These calculated values have been blurred a little, so none is exact.

If approximate HSE is used for the Sc-Mg pair (Sc<sub>Zr</sub>–Mg<sub>Zr</sub>) in monoclinic zirconia (remark: the host may rearrange around Mg_Zr–Sc_Zr(0)), the resulting E<sub>CBM</sub> - E(−/0) is about 4.3 eV.
Method: approximate HSE; property: metastable E<sub>CBM</sub> - E(−/0); structure: a Ba atom occupying a Zr lattice site in baddeleyite (zirconia) (remark: the host may rearrange around Ba_Zr(0)); value: 2.95 eV.
Within approximate HSE, the E(0/+) - E<sub>VBM</sub> for the P-P pair (P<sub>Ge</sub>–P<sub>Ge</sub>) in zinc-blende SiGe (F-43m, no. 216, ordered alloy) (remark: P_Ge–P_Ge(0) can rearrange into a lower defect; P_Ge–P_Ge can rearrange into a lower defect) comes to about 0.62 eV.
Evaluating the Φ<sub>Bn</sub> for the AlN(10-10)/Sc<sub>3</sub>CoC<sub>4</sub> interface (remark: this method failed its lab check) with approximate r2SCAN with HSE06 band edges gives about 2.5 eV.
The approximate HSE functional places the migration barrier along [0 0 1] for Ta migration by the interstitial mechanism in Si2N2O (Cmc21, orthorhombic, charge +2, unpaired electrons: 3) at about 1.2 eV.
Based on approximate HSE, the binding energy (energy released on pairing) for neutral pair from neutral constituents for F on O's site next to Hf on Al's site in rhombohedral LaAlO3 (R-3c) is estimated at about -0.4 eV.
The predicted three-dimensional migration energy for interstitial Ga diffusion in ZnTe (zinc telluride) (charge state +1), using approximate r²SCAN, is about 1.29 eV.
Going by approximate HSE, the metastable E<sub>CBM</sub> - E(0/+) for the C-As pair (C<sub>Si</sub>–As<sub>Si</sub>) in alpha-quartz silica should be 3.0 eV.
In the approximate HSE description of the vacancy-S pair (v<sub>O</sub>–S<sub>O</sub>) in beta-gallium oxide, the metastable E<sub>CBM</sub> - E(3+/4+) is about 1.4 eV.
Note on S migration by the vacancy mechanism in SnO (P4/nmm, tetragonal, on O's site, paired with a vacancy of O, charge +2): E<sub>mig</sub> within the (0 0 1) plane with approximate r²SCAN is about 0.76 eV.
Next is vacancy-mediated Re diffusion on the Ti sublattice in TiN (titanium nitride), where approximate r²SCAN puts the three-dimensional migration energy at 4.3 eV.
